Provenance: each value below was estimated by a machine-learned model emulating the named method, and none was calculated or measured. Some random noise has been added.

Based on ML-r2SCAN, the energy of segregation (dopant at the optimal interface site minus dopant in the semiconductor) for interstitial tungsten at the interface of Ge (111) with an overlayer of Hf2Ga3 (relaxed from COD 1522706) (remark: an idealized interface) is estimated at about -2.7 eV.
In ML-HSE06, the E_bind for neutral defects (positive = bound) associated with a Mg_Si-Ag_i pair in zinc-blende GeSi (No. 216, ordered arrangement of the alloy atoms) is 1.95 eV.
With exchange and correlation described by ML-r2SCAN, the interface segregation energy (lowest-energy interface site minus semiconductor bulk site) for a single ruthenium interstitial placed at the ScPd3-on-Si (001) interface (remark: an idealized interface) is about -2.48 eV.
The ML-HSE06 pair binding energy (positive if bound) for neutral defects for the complex formed by vanadium at an interstitial site and substitutional Cr in diamond-cubic Ge (Fd3̄m) is 2.88 eV.
The predicted binding energy (positive if they attract) (between neutral defects) for O-site Se complexed with O-site Bi (Se_O–Bi_O) in wurtzite beryllium oxide, using ML-HSE06, is 0.55 eV.
In the ML-HSE06 description of a single boron interstitial trapped by the vacancy-dopant cluster Ga2V in diamond-cubic Ge (Fd-3m) (remark: all defects neutral), the interstitial-to-cluster binding energy is 5.1 eV.
For the relaxed interfacial work of separation of the RuAl (110)/Y-terminated YB2 (11-21) (aluminium diboride type) interface with sulfur at a coverage of 0.17 ML (remark: this method has passed no lab check, and failed one on pairs that react), ML-r2SCAN+rVV10 yields 1.7 J/m².
Result for the CuAu (101)-on-YB6 (111) (calcium hexaboride type) interface carrying 11.2 atoms of oxygen per square nanometre (remark: this method has passed no lab check, and failed one on pairs that react), ML-r2SCAN+rVV10 level, work of separation (relaxed separated slabs minus the joined interface, per unit area, with the impurity on its preferred side): 0.3 J/m².
Using ML-r2SCAN, we find that the segregation energy (negative when the best interface site is more stable than a site inside the semiconductor) for the Pt_i defect at an interface site in the a-B0.9Hf0.1O1.55/Si (001) stack (remark: an idealized interface; a learned potential made the glass) is -0.83 eV.
